Surrogate-model predictions

[ML-predicted r²SCAN+rVV10] hexagonal iron monostannide (10-10) covered by cubic iridium (111): separation work = 3.6 J m⁻²